Surrogate-model predictions

When P63/mmc Mg(10-10) on P6/mmm Li3N(11-20) is calculated with ML-predicted r²SCAN+rVV10 (remark: this method failed a lab check: work of separation), the ideal work of separation (W_sep) is 1.3 J m⁻².
When the CaMoO4 (001) (I41/a)/ZnS (110) (F-43m) interface is calculated with ML-predicted r²SCAN+rVV10, the ideal work of separation (W_sep) is 0.4 J m⁻².
When R-3m KLaTe2(10-14) on P213 OsSi(100) is calculated with ML-predicted r²SCAN+rVV10, the ideal work of separation (W_sep) is 1.8 J m⁻².
When a CuPd (110)/IrSi (011) stack is calculated with ML-predicted r²SCAN+rVV10 (remark: this method has passed no lab check, and failed one on pairs that react), the separation work is 3.3 J m⁻².
We ran ML-predicted r²SCAN+rVV10 on P63/mmc Ti(0001) on R-3 ZnTiO3(10-14) (remark: this method failed a lab check: work of separation) and found that its ideal work of separation (W_sep) is 3.5 J m⁻².
When Fd-3m NdMg2(111) on Fm-3m ThN(111) is calculated with ML-predicted r²SCAN+rVV10, the ideal work of separation (W_sep) is 2.4 J m⁻².
We ran ML-predicted r²SCAN+rVV10 on a Co (0001)/MoO2 (−101) stack (remark: this method has passed no lab check, and failed one on pairs that react) and found that its separation work is 2 J m⁻².
When the TbAs (100) (Fm-3m)/K2MgH4 (001) (I4/mmm) interface is calculated with ML-predicted r²SCAN+rVV10 (remark: this method failed a lab check: work of separation), the ideal work of separation (W_sep) is 0.6 J m⁻².
We ran ML-predicted r²SCAN+rVV10 on the ZrN (100) (Fm-3m)/Li (110) (Im-3m) interface and found that its ideal work of separation (W_sep) is 1.4 J m⁻².
When an Y (0001)/rutile-structured TiO2 (110) stack is calculated with ML-predicted r²SCAN+rVV10 (remark: this method failed a lab check: a work of adhesion's change between two substrates), the separation work is 3.7 J m⁻².
When the Ni3S2 (10-11) (R32)/LiPb (01-12) (R-3m) interface is calculated with ML-predicted r²SCAN+rVV10, the ideal work of separation (W_sep) is 1 J m⁻².
We ran ML-predicted r²SCAN+rVV10 on the PtCoO2 (01-12) (R-3m)/SrN6 (001) (Fddd) interface (remark: this method failed a lab check: work of separation) and found that its ideal work of separation (W_sep) is 0.8 J m⁻².